Co2CuMg3Sc3 in P-62m by ML-r2SCAN => interband ε2 at 5 eV 4.87
Al3Rh3SeF5 in C2/m by ML-r2SCAN => interband ε2 at 5 eV 2.21